# Approximate values from a learned model for known or invented materials (not first-principles results)

- Cr(110) on MoB2(10−14) (rhombohedral MoB2 structure): ML-r2SCAN+rVV10 (remark: this method failed a lab check) work of separation 4.17 J/m²
- interface between Ti(0001) and BeO(10−10) (wurtzite type): ML-r2SCAN+rVV10 (remark: this method failed a lab check) work of separation 1.44 J/m²
- RuAl(110) on YB6(111) (calcium hexaboride structure): ML-r2SCAN+rVV10 (remark: this method failed a lab check) work of separation 2.88 J/m²
- interface between Cd(0001) and Ta-terminated TaN(10−11) (tungsten carbide structure): ML-r2SCAN+rVV10 (remark: this method failed a lab check) work of separation 2.47 J/m²
- interface between Ca(111) and AlPO4(10−12) (berlinite type): ML-r2SCAN+rVV10 (remark: this method failed a lab check) work of separation 1.31 J/m²
- interface between Ag(001) and NbB(111) (CrB type): ML-r2SCAN+rVV10 (remark: this method failed a lab check) work of separation 2.50 J/m²
- interface between Re(0001) and VN(110) (rock salt type): ML-r2SCAN+rVV10 (remark: this method failed a lab check) work of separation 4.35 J/m²
- interface between Cr(110) and RhSi(001) (FeSi type): ML-r2SCAN+rVV10 (remark: this method failed a lab check) work of separation 3.82 J/m²